Estimates, from a fitted model

# ML-estimated volume per atom [Å³/atom]; ML-estimated polycrystalline bulk modulus [GPa]; ML-estimated melting point [K]; ML-estimated highest Γ-point phonon frequency [cm⁻¹]; ML-estimated thermal conductivity κ [W m⁻¹ K⁻¹]
Ba2SiSe3F2 | 24.8 39.3 1314 596 1.34
TbY2Fe6As2Ru | 16.05 121 1580 306 3.69
SrTiSeF | 19.17 67 1687 325 2.84
Ca5P3BrO12 | 13.28 90 1846 1128 1.92
NaV2S4 (No. 15) | 18.57 49.7 1230 423 1.75
SrCo(CBr3)2 (No. 166) | 27.3 18.3 639 826 1.13
IrNdOP | 16.78 141 1938 548 6.9
Si15H4Fe2O6S2 (No. 14) | 17.00 47.3 1042 1502 4.94